NiAl3Ti8B4 [#63] was studied in ML-r2SCAN, where its compression modulus equals 152 GPa.
Within ML-r2SCAN, Y5Se4 [#11] is found to have a compression modulus of 66 GPa.